Rough figures, taken from calculations and perturbed at random.

With approximate HSE06, the binding energy (positive if they attract) (between neutral defects) for Al incorporated on the Sn sublattice neighboring Ga incorporated on the Sn sublattice in rutile tin(IV) oxide (P4_2/mnm) (remark: the host may rearrange around Al_Sn–Ga_Sn(0)) is about -0.1 eV.
For reference, the approximate r²SCAN shift of the band offsets (In0.5Ga0.5P less GaAs) for substitutional Sb on the As or P site at the In0.5Ga0.5P/GaAs(001) heterointerface (impurity sheet density 1.56×10¹⁴ cm⁻²) is 0.00 eV.
The table lists the approximate HSE06 binding energy (positive if they attract) (between neutral defects) for Ca on La's site next to a vacancy of Al in rhombohedral LaAlO3 (R-3c) (remark: the host may rearrange around Ca_La–v_Al(0)) as about 2.01 eV.
The short answer is that the approximate r2SCAN+rVV10 with HSE06 band edges valence offset (film less substrate) for Na2HgO2(001) on Bi2Ti4O11(100) is about 1.1 eV.
If you need the binding energy (positive if they attract) (Fermi level at the conduction band's bottom) for Al incorporated on the Zr sublattice neighboring F incorporated on the O sublattice in hafnium zirconate (HfZrO4) (Pc, atomically ordered alloy), approximate HSE06 gives about 0.20 eV.
This section concerns interstitial Mo diffusion in garnet Y3Al5O12 (charge state +2, unpaired electrons: 2), whose migration barrier (in all three dimensions) in approximate r²SCAN is 0.7 eV.
Within approximate r²SCAN, the top of the highest hop in which the guest moves for Al migration by the vacancy mechanism in Y2O3 (Ia-3, bixbyite, on Y's site, paired with a vacancy of Y, charge -3) comes to about 1.47 eV.
Our approximate r2SCAN+rVV10 with HSE06 band edges estimate of the electron barrier for a Tl(10-10) contact on Si3Ge(210) [diamond structure (310)] (remark: this method failed a lab check: a barrier's change between two metals on one substrate) is 1.3 eV.
In the approximate r2SCAN+rVV10 with HSE06 band edges description of monolayer ZrS3 stacked on monolayer PtTeSe (remark: this method failed a lab check: barrier for holes), the hole barrier from the lower sheet into the upper is about 1.13 eV.
Going by approximate PBE0, the transition level above valence band (0/-1) for Ge incorporated on the Si sublattice neighboring Hf incorporated on the Si sublattice in α-quartz silicon(IV) oxide (P3_221) should be 7.90 eV.
Entry for interstitial Cr diffusion in wurtzite zinc monoxide (charge state +3, unpaired electrons: 3): approximate r²SCAN migration barrier (within the (0 0 1) plane) = 1.5 eV.
According to approximate HSE06, the transition level below conduction band (+2/+1) for La on Hf's site next to interstitial H in HfO2 (Pca21) (remark: the host may rearrange around La_Hf–H_i(+2)) equals about 5.5 eV.
With approximate r2SCAN (VASP, unrelaxed), the shift of the electron barrier for substitutional B on Si site 2 (2 Ge and 2 Si neighbors) in layer 3 of the a-Ti0.62(Si,Ge)0.38/Si0.5Ge0.5 interface (sample 1) is about 0.49 eV.
The approximate r2SCAN+rVV10 with HSE06 band edges number for the valence offset (film less substrate) of SrGeTeO6(11-22) on Ge2Sb2Te5(0001) is -3.5 eV.
If you need the binding energy (positive if they attract) (Fermi level at the valence band's top) for C incorporated on the As sublattice neighboring Si incorporated on the Ga sublattice in CuAu-I ordered InGaAs2 (atomically ordered alloy) (remark: C_As–Si_Ga(0) can rearrange into a lower defect), approximate HSE06 gives about 0.8 eV.
Going by approximate r2SCAN with HSE06 band edges, the electron barrier for Sn4As3 on α-Ga2O3(0001) (remark: this method failed its lab check) should be 1.23 eV.
For Li incorporated on the Al sublattice neighboring Zn incorporated on the Al sublattice in wurtzite aluminium nitride, the binding energy (positive if they attract) (Fermi level at mid-gap) expected from approximate HSE06 is about -1.01 eV.
